According to ML-r²SCAN+U, Na4MgNiTi2O8 in P4/mmm has a mh of 1.90 m₀.